Surrogate-model predictions

According to surrogate r2SCAN+rVV10, bcc Ta(111)/hexagonal Ru(0001) has a work of separation (WoS) of 5.1 J/m^2.

At the surrogate r2SCAN+rVV10 level, tetragonal Ta2Se(001)/orthorhombic ScGe2(021) shows a work of separation (WoS) of 0.5 J/m^2.

At the surrogate r2SCAN+rVV10 level, trigonal HfTe2(0001)/cubic SrHg(110) shows a work of separation (WoS) of 1 J/m^2.

According to surrogate r2SCAN+rVV10, bcc Mo(111)/cubic C(111) (remark: this method failed a lab check: work of separation) has a work of separation (WoS) of 5.7 J/m^2.

According to surrogate r2SCAN+rVV10, fcc Co(111)/β′-TaRu(111) has a work of separation (WoS) of 4.3 J/m^2.

According to surrogate r2SCAN+rVV10, hexagonal WC(10-11)/fcc Ag(100) has a work of separation (WoS) of 2.7 J/m^2.

According to surrogate r2SCAN+rVV10, monoclinic ZrTe3(001)/orthorhombic BaZnOS(110) (remark: this method failed a lab check: work of separation) has a work of separation (WoS) of 0.5 J/m^2.

At the surrogate r2SCAN+rVV10 level, CoAl(110)/polar orthorhombic hafnia-type HfO2(110) (remark: this method failed a lab check: a work of adhesion's change between two substrates) shows an interfacial cleavage energy of 1.8 J/m^2.

According to surrogate r2SCAN+rVV10, hexagonal Sm(0001)/rhombohedral ScCl3(0001) (remark: this method failed a lab check: work of separation) has a work of separation (WoS) of 0.7 J/m^2.

At the surrogate r2SCAN+rVV10 level, Co(0001)/B-terminated VB2(0001) (remark: this method has passed no lab check, and failed one on pairs that react) shows an interfacial cleavage energy of 4.9 J/m^2.

According to surrogate r2SCAN+rVV10, Cu(001) on InTaO4(−111) (wolframite structure) (remark: this method failed a lab check: a work of adhesion's change between two substrates) has an interfacial cleavage energy of 1.2 J/m^2.

At the surrogate r2SCAN+rVV10 level, P4/mmm MnPt(001) on Fd-3m CoAl2O4(100) (remark: this method failed a lab check: work of separation) shows a work of separation (WoS) of 2.7 J/m^2.

According to surrogate r2SCAN+rVV10, cubic Fe4N(111)/bcc V(110) has a work of separation (WoS) of 5.6 J/m^2.

According to surrogate r2SCAN+rVV10, Fm-3m NdSb(100) on P4/mcc NbTe4(110) has a work of separation (WoS) of 0.7 J/m^2.

According to surrogate r2SCAN+rVV10, P6/mmm YB2(10-11) on Fd-3m LaRh2(111) has a work of separation (WoS) of 2.8 J/m^2.

At the surrogate r2SCAN+rVV10 level, anti-ThCr2Si2-type Gd2BiO2(001)/tetragonal Nb5Se4(110) shows a work of separation (WoS) of 2 J/m^2.